Machine-learning estimates, not calculations

P6/mmm AlB2(0001)/Pnma ThSe2(001) by ML-predicted r²SCAN+rVV10 (remark: this method failed a lab check: work of separation) -> work of separation 1.02 J m-2
P63mc MoN(11-20) on P63/mmc CuS(0001) by ML-predicted r²SCAN+rVV10 -> work of separation 2.44 J m-2
Cu3Au(111) on HfO2(110) (polar orthorhombic hafnia structure) by ML-predicted r²SCAN+rVV10 (remark: this method failed a lab check: a work of adhesion's change between two substrates) -> work of separation 1.32 J m-2
Pm-3m Ti3InN(100)/F-43m BP(100) by ML-predicted r²SCAN+rVV10 (remark: this method failed a lab check: work of separation) -> work of separation 3.69 J m-2
P63/m Si3N4(11-20)/F-43m TiNiSn(110) by ML-predicted r²SCAN+rVV10 -> work of separation 2.52 J m-2
Im-3m Mo(100)/R-3m GeSb2Te4(0001) by ML-predicted r²SCAN+rVV10 (remark: this method failed a lab check: work of separation) -> work of separation 2.48 J m-2
Pa-3 PdAs2(110) on P21/m TiS3(001) by ML-predicted r²SCAN+rVV10 (remark: this method failed a lab check: work of separation) -> work of separation 0.42 J m-2
P4/mbm V3B2(100) on Pm-3m ScRh3(110) by ML-predicted r²SCAN+rVV10 -> work of separation 5.54 J m-2